Machine-learning estimates for possibly hypothetical materials (not first-principles results):

[ML-r2SCAN meta-GGA] CaY2AlO5Cl in P4/nmm, tetragonal, at 300 K: CV = 2.40 MJ/(m³ K)
[ML-r2SCAN meta-GGA] MgZnIr2Rh2Se8 in Fd-3m, cubic, at 300 K: CV = 1.87 MJ/(m³ K)